Machine-learning estimates, not calculations

1. wurtzite GaN, C_Ga-F_i pair: ML-predicted HSE06 pair binding energy (C_Ga(+1) + F_i(+1) → C_Ga–F_i(+2)) 1.43 eV
2. silicon, single Si interstitial immediately neighbouring the Si_i defect: ML-estimated HSE06 binding energy, neutral complex from neutral partners 3.64 eV
3. beta-Si3N4, Ge on Si's site next to interstitial Si: ML-estimated HSE06 (remark: shallow levels aren't counted) thermodynamic charge transition level (-1/-2) from the valence band 4.7 eV
4. cubic BAs, V_B defect in the first coordination shell of Ca on the B sublattice: ML-estimated HSE06 reaction energy gain for Ca_B(-1) + v_B(-2) → Ca_B–v_B(-3) 0.33 eV
5. polar orthorhombic HfO2, Al on the Hf site next to a P_O substitution: ML-predicted HSE06 (remark: shallow levels aren't counted) position of the +6/+4 level above the VBM 1.44 eV
6. α-SnO (P4/nmm), Ti_Sn-F_i pair: ML-predicted HSE06 (remark: shallow levels aren't counted) 0/-1 thermodynamic level (from VBM) 0.2 eV
7. 4H-SiC, Ga_Si substitutional defect adjacent to substitutional Cd on the Si site: ML-estimated HSE06 binding energy (positive if they attract) (Fermi level at mid-gap) -0.66 eV
8. ZrO2 (P21/c), diffusing Mo interstitials, q = +4, monoclinic: ML-predicted HSE06 kinetic barrier to long-range diffusion 2.28 eV
9. zinc-blende GaP (F-43m), nearest-neighbour configuration of the Ni interstitial and the Li-on-Ga substitution: surrogate HSE06 (remark: shallow levels aren't counted) (0/-1) level measured from the valence band maximum 0.91 eV
10. hexagonal La2O3 (P-3m1), Ti_La substitution beside an As_O substitution: estimated HSE06 binding energy (attraction positive) for As_O(+1) + Ti_La(+1) → As_O–Ti_La(+2) 1.08 eV
11. MgO (Fm-3m), single H interstitial immediately neighbouring the P-on-Mg substitution: estimated HSE06 pair binding energy (P_Mg(+3) + H_i(+1) → P_Mg–H_i(+4)) -0.57 eV
12. BeO, C interstitial, q = 0, wurtzite: ML-r2SCAN migration barrier 1.89 eV